Output of a DFT surrogate for materials that may not exist

With ML-r²SCAN, we obtain for the Sr$_2$Li$_4$MgSiSnN$_6$(11$\bar{2}$0) surface in R3m, No. 160 (from the bulk band edges) an ionization energy of 3.2 eV.

With ML-r2SCAN+rVV10 with HSE06 band edges, we obtain for Pmc21 InGaN2(100) [wurtzite (11-20)] on I41/a SrAu2O4(110) a valence offset (film less substrate) of 0.9 eV.

With ML-r2SCAN+D3, we obtain for amorphous S$_{50}$Ge$_{34}$Ga$_{10}$Te$_6$ (remark: a learned potential made the glass) a formation energy of -0.3 eV/atom.

With ML-HSE06 with spin–orbit coupling, we obtain for the junction between Al$_{0.25}$Ga$_{0.75}$As$_{0.75}$Sb$_{0.25}$ and AlP$_{0.75}$As$_{0.25}$ grown on GaAs(001) (remark: this method failed a lab check) a hole barrier from the first layer into the second of 1.1 eV.